Please note that all values here are machine-learned estimates of the indicated method's results, not actual calculations or measurements. Some random noise has been added.

This section concerns one Br atom in place of a host Se atom in the first coordination shell of an interstitial Pt atom in zinc-blende ZnSe, whose pair binding energy (neutral charge states, negative if unbound) in surrogate HSE06 is 0.57 eV.
Evaluating the association energy (energy released on pairing, with all species neutral) for a complex of vanadium at an interstitial site and a single Si atom replacing Hf at nearest-neighbour separation in HfO2 (P21/c) with surrogate HSE06 gives 2.54 eV.
System: monolayer WSe2 in which a single W vacancy has captured an added Zn atom on top of the layer; functional: surrogate HSE06; neutral-state binding energy: 4.0 eV.
The surrogate HSE06 neutral-pair binding energy (positive when the pair is more stable than its separate neutral parts) for the 1NN complex of substitutional H on the F site with an extra Ta atom between lattice sites in CaF2 is 2.8 eV.
In surrogate HSE06, the pair binding energy associated with monolayer MoSe2 containing the Mg-on-Mo substitution and a single Pd atom replacing Mo as nearest neighbours (remark: all defects neutral) is about 1.6 eV.
Note on the nearest-neighbour configuration of P substituting for O and the Fe-on-La substitution in rhombohedral LaAlO3: pair binding energy (neutral charge states, negative if unbound) with surrogate HSE06 is 2.7 eV.
Within surrogate HSE06, the association energy (energy released on pairing, with all species neutral) for one Mo atom in an interstitial position immediately neighbouring substitutional P on the Te site in zinc-blende ZnTe comes to 2.19 eV.
With exchange and correlation described by surrogate HSE06, the neutral-pair binding energy for a single Co interstitial adjacent to Cl at a site normally held by P in zinc-blende GaP is 0.5 eV.
For the pair stabilization energy (energy saved by combining two neutral defects into a neutral complex) for the 1NN complex of Ni at an interstitial site with a single Bi atom replacing O in Al2O3 (R-3c), the surrogate HSE06 value is about 4.8 eV.
We consider Au substituting for Ti with the Cu_Ti substitutional defect as its nearest neighbour in tetragonal SrTiO3, for which the surrogate HSE06 binding energy (drop in energy from two distant neutral defects to one neutral pair) is 0.2 eV.
In surrogate HSE06, the pair binding strength (energy by which the neutral pair lies below its separate neutral constituents) associated with the first-neighbour pair formed by substitutional Zn on the B site and Ba on the B sublattice in cubic BN is 1.00 eV.
Surrogate HSE06 binding energy (separated minus paired, all defects neutral) for a single As atom replacing O with one Ni atom in place of a host Y atom as its nearest neighbour in bixbyite Y2O3: about 2.3 eV.
As for a defect pair in TiO2 (P42/mnm) with substitutional Si on the O site next to La at a site normally held by Ti, the neutral-pair binding energy with surrogate HSE06 comes out at about 1.5 eV.
With exchange and correlation described by surrogate HSE06, the complex binding energy (sum of the two neutral formation energies minus that of the neutral pair) for a pair of adjacent defects in GaAs comprising the Li-on-Ga substitution and the Cr_i defect is 2.06 eV.
According to surrogate HSE06, the pair binding energy (energy of the isolated neutral defects minus that of the neutral pair) for a defect pair in monolayer WS2 with substitutional F on the S site next to F occupying one S site equals about 1.13 eV.
